According to ML-DFT-r2SCAN, Ba₆CoO₂₁ScTi in No. 15 has a V/N of 14.4 Å³/atom.

According to ML-r2SCAN+rVV10, AsSbSiZn in No. 160 has a bandgap pressure coefficient α_P of 13 meV/GPa.

At the ML-r2SCAN+rVV10 level, bcc Mo(110) grown on tetragonal CdZnTe₂(100) [zincblende (110)] shows a dipole-induced potential shift at the interface of 0.67 eV.

According to ML-DFT-r2SCAN, BrHg₉Mg₄Pd₅Zr₁₅ in No. 2 has a C66 of 40.8 GPa.